A fitted model's guesses for known or invented materials (not first-principles results):

- melt-quenched amorphous silicon calcium boron aluminum oxynitride (Ca/(Si+Ca+B+Al) = 0.23, B/(Si+Ca+B+Al) = 0.17, Al/(Si+Ca+B+Al) = 0.16, N/(N+O) = 0.29): ML-r2SCAN+rVV10 (remark: a learned potential made the glass) formation energy E_f -2.48 eV/atom
- CuGaAl4Se8 (P-42m, no. 111), Al_{Ga} center: ML-HSE06 (remark: further charges may be stable) (0/1+) charge transition level above the VBM 0.01 eV
- TmCrO4Cl (C2/m, no. 12): ML-r2SCAN formation energy from the elements -2.57 eV/atom
- amorphous Al41Y30Si29 oxynitride with 13% N: ML-r2SCAN with HSE06's shift (remark: a learned potential made the glass; this method failed a lab check) estimated Tauc bandgap E_g 5.22 eV